Estimates for ideal, clean interfaces

{"formula": "F-43m CdTe(110) with a Fm-3m La(111) overlayer", "xc": "surrogate r2SCAN+rVV10", "remark": "this method failed a lab check: work of separation", "work of separation [J/m²]": 1.68}
{"formula": "Sc(0001) on Mo2C(101) (ζ-Fe2N type)", "xc": "surrogate r2SCAN+rVV10", "remark": "this method has passed no lab check, and failed one on pairs that react", "work of separation [J/m²]": 4.28}
{"formula": "P213 PtAl(110) with a Fm-3m Rh(100) overlayer", "xc": "surrogate r2SCAN+rVV10", "work of separation [J/m²]": 4.18}
{"formula": "P21/c Ca3WO6(001) with a P4/mmm TiAl(001) overlayer", "xc": "surrogate r2SCAN+rVV10", "remark": "this method failed a lab check: work of separation", "work of separation [J/m²]": 2.69}
{"formula": "I41md TaP(001) on Pnma PdSi(101)", "xc": "surrogate r2SCAN+rVV10", "work of separation [J/m²]": 4.02}
{"formula": "R-3m Sr2NI(10-11) with a P4/mmm TiAl(001) overlayer", "xc": "surrogate r2SCAN+rVV10", "remark": "this method failed a lab check: work of separation", "work of separation [J/m²]": 0.85}
{"formula": "R-3m Bi4Te3(10-14) with a P63mc MgTe(10-10) overlayer", "xc": "surrogate r2SCAN+rVV10", "work of separation [J/m²]": 0.51}
{"formula": "P63/mmc Ti2AlC(0001) with a P4/mcc NbTe4(111) overlayer", "xc": "surrogate r2SCAN+rVV10", "work of separation [J/m²]": 3.07}